A fitted model's guesses for possibly hypothetical materials.

- H26C17N11O4 (space group P-1): ML-r²SCAN+rVV10 shifted to the HSE06 gap α at 589 nm (direct transitions only) 0.0 per μm
- C12H14Cl2O5S (space group P-1): ML-r²SCAN+rVV10 shifted to the HSE06 gap α at 589 nm (direct transitions only) 0.0 per μm
- francium cesium gold fluoride (Fr3Cs3Au2F12) (space group Immm): ML-r²SCAN shifted to the HSE06 gap α at 589 nm (direct transitions only) 0.0 per μm
- C2CoO6Sr (space group P-1): ML-r²SCAN+U shifted to the HSE06 gap α at 589 nm (direct transitions only) 0.0 per μm
- Li2Cr2O7 (space group P-1): ML-r²SCAN shifted to the HSE06 gap α at 589 nm (direct transitions only) 0.0 per μm
- Ba2Cu2HgO6Sr (space group P4/mmm): ML-r²SCAN shifted to the HSE06 gap α at 589 nm (direct transitions only) 0.0 per μm
- potassium lithium neptunium sulfide (K2Li2NpS4) (space group C2/m): ML-r²SCAN+rVV10 shifted to the HSE06 gap α at 589 nm (direct transitions only) 0.0 per μm
- potassium silver chromium oxide (K3AgCr2O8) (space group P-3m1): ML-r²SCAN shifted to the HSE06 gap α at 589 nm (direct transitions only) 0.0 per μm
- Ca2La2HfTcO8 (space group P63/mmc): ML-r²SCAN shifted to the HSE06 gap α at 589 nm (direct transitions only) 0.0 per μm
- lithium scandium selenide (LiScSe2) (space group R-3m): ML-r²SCAN shifted to the HSE06 gap α at 589 nm (direct transitions only) 0.0 per μm
- Ca5Al2Ge3O14 (space group P21): ML-r²SCAN shifted to the HSE06 gap α at 589 nm (direct transitions only) 0.0 per μm
- rubidium lithium holmium fluoride (Rb2LiHoF6) (space group I4/m): ML-r²SCAN shifted to the HSE06 gap α at 589 nm (direct transitions only) 0.0 per μm
- NdV2O6(IO3) (space group Pbcm): ML-r²SCAN shifted to the HSE06 gap α at 589 nm (direct transitions only) 0.0 per μm
- strontium iridium oxide (Sr3Ir2O6) (space group R-3c): ML-r²SCAN+U shifted to the HSE06 gap α at 589 nm (direct transitions only) 0.0 per μm
- H2O6PbTe (space group R3): ML-r²SCAN shifted to the HSE06 gap α at 589 nm (direct transitions only) 0.0 per μm
- nickel mercury zinc telluride (Ni2HgZnTe4) (space group I-42m): ML-r²SCAN+rVV10 shifted to the HSE06 gap α at 589 nm (direct transitions only) 37.5 per μm
- Pr2Mn3Sb4S12 (space group P-1): ML-r²SCAN shifted to the HSE06 gap α at 589 nm (direct transitions only) 0.3 per μm
- Ba2Bi2Ca2K2P2Sr (space group P-1): ML-r²SCAN+rVV10 shifted to the HSE06 gap α at 589 nm (direct transitions only) 11.0 per μm
- Y2In4As3P3 (space group P3m1): ML-r²SCAN+rVV10 shifted to the HSE06 gap α at 589 nm (direct transitions only) 9.8 per μm
- YFeB5O10 (space group P21/c): ML-r²SCAN+U shifted to the HSE06 gap α at 589 nm (direct transitions only) 0.0 per μm
- BaSr2PbF8 (space group I-4): ML-r²SCAN shifted to the HSE06 gap α at 589 nm (direct transitions only) 0.0 per μm
- potassium yttrium manganese sulfide (KYMnS3) (space group Cmcm): ML-r²SCAN+rVV10 shifted to the HSE06 gap α at 589 nm (direct transitions only) 0.0 per μm
- NiP4Si3 (space group I-42m): ML-r²SCAN+rVV10 shifted to the HSE06 gap α at 589 nm (direct transitions only) 16.7 per μm
- HO5SbV (space group P-1): ML-r²SCAN+U shifted to the HSE06 gap α at 589 nm (direct transitions only) 0.0 per μm
- potassium ruthenium fluoride (K2RuF6) (space group C2/m): ML-r²SCAN shifted to the HSE06 gap α at 589 nm (direct transitions only) 0.0 per μm
- Ag2P2Si (space group I-42d): ML-r²SCAN shifted to the HSE06 gap α at 589 nm (direct transitions only) 2.7 per μm
- K4Na2O6Te (space group P21/c): ML-r²SCAN shifted to the HSE06 gap α at 589 nm (direct transitions only) 0.0 per μm
- Ag2AlMg2O12V3 (space group Cc): ML-r²SCAN shifted to the HSE06 gap α at 589 nm (direct transitions only) 0.0 per μm
- Cl3OSb (space group Pnma): ML-r²SCAN+rVV10 shifted to the HSE06 gap α at 589 nm (direct transitions only) 0.0 per μm
- HfO4Te (space group Pbcm): ML-r²SCAN shifted to the HSE06 gap α at 589 nm (direct transitions only) 0.0 per μm
- phosphorus oxybromide (POBr3) (space group I4/m): ML-r²SCAN+rVV10 shifted to the HSE06 gap α at 589 nm (direct transitions only) 0.0 per μm
- potassium palladium oxide (KPdO2) (space group Cmcm): ML-r²SCAN+rVV10 shifted to the HSE06 gap α at 589 nm (direct transitions only) 13.5 per μm